| formula | space group | method | result |
|---|---|---|---|
| AuGaAl$_2$S$_4$ | P-3m1 | ML-r2SCAN | strongest infrared line's intensity 1778 km/mol |
| MnSnF4 | I41md | ML-r2SCAN+U shifted to the HSE06 gap | refractive index at long wavelengths 1.70 |
| MgPt$_2$Ga$_6$ | C2/m | ML-r2SCAN | interband ε2 (0.75 eV) 49.8 |
| Ca$_2$Y$_2$ZnSn$_5$Rh$_2$ | R-3 | ML-r2SCAN | colour CIELAB (L*) 76.5 |